These calculated values have been blurred a little, so none is exact

Calculations on a complex of zinc substituting for gallium and a missing antimony atom in cubic GaSb with approximate HSE06 (remark: v_Sb can rearrange into a lower defect) yield a complex binding energy, Zn_Ga(-1) + v_Sb(+1) + 2 h⁺ → Zn_Ga–v_Sb(+2) of 0.71 eV.